Estimates for ideal, clean interfaces

ML-estimated r2SCAN+rVV10 run on NbRu(101)/Ag₂BaS₂(0001) (remark: this method failed a lab check: work of separation) finished: work of separation = 1.8 J/m²
ML-estimated r2SCAN+rVV10 run on Na₃AgO₂(001)/WO₃(001) finished: work of separation = 0.7 J/m²